Estimated by a model fitted to DFT

{"formula": "P63/mmc Pr(0001) on top of I41/amd ScPO4(100)", "xc": "ML-predicted r²SCAN+rVV10", "remark": "this method failed a lab check: work of separation", "work of separation [J/m²]": 1.37}